About these data: all values are estimated by a machine-learned model of the named method and are neither calculated nor measured. Some random noise has been added.

System: a complex of a single Nb interstitial and Zn occupying one La site at nearest-neighbour separation in La2O3 (P-3m1); functional: ML-estimated HSE06; pair binding energy (neutral charge states, negative if unbound): about 5.8 eV.
Using ML-estimated HSE06, we find that the binding energy (drop in energy from two distant neutral defects to one neutral pair) for a defect pair in hexagonal La2O3 with vanadium at an interstitial site next to substitutional N on the O site is 4.1 eV.
If you need the defect binding energy (pair and separate parts all uncharged, positive means bound) for the Br-on-O substitution and Cl occupying one O site on neighbouring sites in hexagonal La2O3, ML-estimated HSE06 gives -0.67 eV.
The ML-estimated HSE06 number for the complex binding energy (sum of the two neutral formation energies minus that of the neutral pair) of the Fe-on-In substitution directly beside one Ta atom in an interstitial position in In2O3 is 3.01 eV.
ML-estimated HSE06 puts the pair binding energy for Nb occupying one Zn site and a vacant Se site side by side in ZnSe (F-43m) (remark: all defects neutral) at about 1.7 eV.
With the ML-estimated HSE06 functional, the pair stabilization energy (energy saved by combining two neutral defects into a neutral complex) for Sb substituting for S adjacent to one Li atom in an interstitial position in zinc-blende ZnS works out to 2.78 eV.
